Surrogate-model predictions

{"compound": "HfO2", "space_group": "Pca21", "system": "W_Hf-W_Hf pair", "method": "ML-estimated HSE06", "remark": "shallow levels aren't counted", "ε(0/-1) referenced to the valence band edge [eV]": 4.73}